Machine-learning estimates, not calculations

compound & functional & remark & W_sep [J m-2] \\
\hline
ZnSe(111)A (F-43m) on a ZrSe2(0001) (P-3m1) substrate & estimated r2SCAN+rVV10 & - & 0.37 \\
TaB(111) (Cmcm) on a TaRuSb(110) (F-43m) substrate & estimated r2SCAN+rVV10 & this method failed a lab check: work of separation & 3.79 \\
Pt3Si(110) (C2/m) on a Pd2Ge(11-21) (P-62m) substrate & estimated r2SCAN+rVV10 & - & 3.05 \\
In4Te3(010) (Pnnm) on an YF3(010) (Pnma) substrate & estimated r2SCAN+rVV10 & - & 0.21 \\
TbAs(100) (Fm-3m) on a SiSe2(110) (Ibam) substrate & estimated r2SCAN+rVV10 & this method failed a lab check: work of separation & 0.31 \\
MoGe2(101) (Pnma) on a W(110) (Im-3m) substrate & estimated r2SCAN+rVV10 & - & 4.03 \\
NbB(111) (Cmcm) on a SnWO4(010) (Pnna) substrate & estimated r2SCAN+rVV10 & this method failed a lab check: work of separation & 1.19 \\
Mo3Ga(110) (Pm-3n) on an Ir3Ge7(110) (Im-3m) substrate & estimated r2SCAN+rVV10 & - & 4.12 \\
Fm-3m Pt(110) on P63/mmc PtSn(10-11) & estimated r2SCAN+rVV10 & - & 3.5 \\
Fm-3m ThP(100) on P63/mmc Ta2GaC(0001) & estimated r2SCAN+rVV10 & - & 2.97 \\
R-3m KTbS2(0001) on Fm-3m Rb2PtCl6(110) & estimated r2SCAN+rVV10 & - & 0.3 \\
La(111) on a TiSi(001) (FeB structure) substrate & estimated r2SCAN+rVV10 & this method has passed no lab check, and failed one on pairs that react & 2.51 \\
Ca(111) on a LaScO3(100) (orthorhombic perovskite structure) substrate & estimated r2SCAN+rVV10 & this method failed a lab check: a work of adhesion's change between two substrates & 1.27 \\
Li(100) (Im-3m) on a VP(10-10) (P6_3/mmc) substrate & estimated r2SCAN+rVV10 & - & 2 \\
YGa2(0001) (P6/mmm) on a ZrIr3(111) (Pm-3m) substrate & estimated r2SCAN+rVV10 & - & 3.52 \\
LiPb(10-11) (R-3m) on a ZnGeN2(100) (Pna2_1) substrate & estimated r2SCAN+rVV10 & this method failed a lab check: work of separation & 1.92 \\
Pnma Ru2Si(001) on P4/mmm Ca3BN3(110) & estimated r2SCAN+rVV10 & this method failed a lab check: work of separation & 1.88 \\
Pm-3m LaMg(110) on I4/m Ga2Te5(121) & estimated r2SCAN+rVV10 & this method failed a lab check: work of separation & 2.05 \\
InF3(0001) (R-3c) on a ZnGeO3(0001) (R-3) substrate & estimated r2SCAN+rVV10 & - & 0.79 \\
YPd3(110) (Pm-3m) on an Ir(100) (Fm-3m) substrate & estimated r2SCAN+rVV10 & - & 4.2 \\
Sb2Te(0001) (P-3m1) on a HfS2(0001) (P-3m1) substrate & estimated r2SCAN+rVV10 & this method failed a lab check: work of separation & 0.28 \\
NiAl(110) on a Ti-terminated PbTiO3(100) (tetragonal perovskite structure) substrate & estimated r2SCAN+rVV10 & this method failed a lab check: a work of adhesion's change between two substrates & 1.61 \\
Pm-3m NiAl(110) on I-42m Zr3GeO8(103) & estimated r2SCAN+rVV10 & this method failed a lab check: work of separation & 1.91 \\
TiB(001) (Pnma) on a K2O(110) (Fm-3m) substrate & estimated r2SCAN+rVV10 & this method failed a lab check: work of separation & 2.03 \\